These calculated values have been blurred a little, so none is exact

bulk 2H-WS2, missing tungsten atom beside a vacant sulfur site / approximate HSE06 / association energy for v_S(0) + v_W(0) → v_S–v_W(0): 2.49 eV
4H-SiC, complex of substitutional B on the Si sublattice and a Ge_Si substitution / approximate HSE06 / pair binding energy (B_Si(-1) + Ge_Si(0) → B_Si–Ge_Si(-1)): -0.17 eV
zinc-blende GaAs, Si atom occupying an As site beside a Si atom occupying an As site / approximate HSE06 / complex binding energy with E_F at the valence band's top: 0.16 eV
β-Ga2O3, interstitial Ga atom with substitutional S on the O site as its nearest neighbour / approximate HSE06 / binding energy (positive if they attract) (between neutral defects): -0.15 eV
polar orthorhombic HfO2, Mg_Hf-Ti_Hf complex / approximate HSE06 (remark: Mg_Hf–Ti_Hf(-4) may not be converged) / binding energy at E_F = the conduction band's bottom: -0.87 eV
rock-salt MgO, Sc substituting for Mg next to Sc replacing a Mg atom / approximate HSE06 / association energy for Sc_Mg(0) + Sc_Mg(+1) → Sc_Mg–Sc_Mg(+1): 0.36 eV
wurtzite GaN, oxygen atom occupying a nitrogen site paired with a N_i interstitial / approximate HSE06 / pair binding energy for a Fermi level at mid-gap: 0 eV
theta-Al2O3, Hf_Al substitution beside Hf at an Al site / approximate HSE06 (remark: the host may rearrange around Hf_Al–Hf_Al(-1)) / stabilization energy of the pair in Hf_Al(-1) + Hf_Al(0) → Hf_Al–Hf_Al(-1): 0.91 eV
SiGe, ordered as zinc blende (the real alloy is random), nearest-neighbor pair of a missing Ge atom and As in place of one Si atom / approximate HSE06 (remark: As_Si–v_Ge(-2) can rearrange into a lower defect; v_Ge(-3) can rearrange into a lower defect) / binding energy for E_F pinned at the conduction band's bottom: 1.27 eV
InGaZnO4 (P2/m), complex of a Ga_Zn substitution and a missing In atom, an ordered alloy / approximate HSE06 (remark: Ga_Zn–v_In can rearrange into a lower defect) / binding energy associated with Ga_Zn(+1) + v_In(-3) → Ga_Zn–v_In(-2): 0.87 eV
wurtzite ZnO (P63mc), Ag replacing a Zn atom next to Al at a Zn site / approximate HSE06 / binding energy (Fermi level at the conduction band's bottom): 0.48 eV
ZnTe (F-43m), N replacing a Te atom next to a V_Zn vacancy / approximate HSE06 (remark: N_Te–v_Zn can rearrange into a lower defect) / binding energy at E_F = the conduction band's bottom: -1.25 eV
alpha-quartz SiO2 (P3221), B on Si's site next to Sn on Si's site / approximate HSE06 / fixed-charge binding energy (q = -1): 0.05 eV
zircon-type HfSiO4, nearest-neighbour configuration of one B atom in place of a host Si atom and an empty O lattice site / approximate HSE06 / pair binding energy at total charge 0: 1.91 eV
2H-AlN, Si_Al-Y_Al pair / approximate HSE06 / fixed-charge binding energy for Si_Al(-1) + Y_Al(0) → Si_Al–Y_Al(-1): 0.9 eV
cubic Y2O3 (Ia-3), Al_Y substitutional defect adjacent to a single Zr atom replacing Y / approximate HSE06 / charge-conserving binding energy for Al_Y(-1) + Zr_Y(0) → Al_Y–Zr_Y(-1): 0.17 eV